Crystal & Symmetry & Case & Theory & Remark & Result \\
\hline
ZnSe/In0.625Al0.375P0.5Sb0.5 on GaAs0.375P0.625(001) & - & - & ML-HSE06 + spin-orbit coupling & this method failed a lab check & E$_v$(ZnSe) - E$_v$(In$_{0.625}$Al$_{0.375}$P$_{0.5}$Sb$_{0.5}$) -1.5 eV \\
C$_{14}$H$_{10}$Ca$_2$N$_6$Sn & Pc, #7 & - & ML-r2SCAN+rVV10 & - & predicted energy gap 2.8 eV \\
K3LuSb2O6 & P-3m1 & - & ML-r²SCAN & - & effective mass of holes 1.2 m₀ \\
GaP & F-43m & P migration by the vacancy mechanism, charge: -3, path: the easiest & ML-r2SCAN on a learned potential's paths & - & migration energy 2.1 eV \\
Sc$_2$TlAgTe$_2$Se$_2$ & Cmcm, #63 & - & ML-r²SCAN & - & enthalpy of formation -1.2 eV atom⁻¹ \\
crystalline OsRu on amorphous ZrO2 with 2 O/nm² between them & - & - & ML-r²SCAN & a learned potential made the glass; this method failed a lab check & effective work function (EWF) 4.8 eV \\
CuAu$_2$TaTe$_4$(010) & I222, #23 & - & ML-r2SCAN+rVV10 & - & specific surface energy 0.2 J/m² \\
Tl$_2$Ga$_4$O$_9$ & P3c1, #158 & point defect $\mathrm{F_{O}}$ & ML-HSE06 & further charges may be stable & (1+/0) defect level above the top of the valence band 2.3 eV \\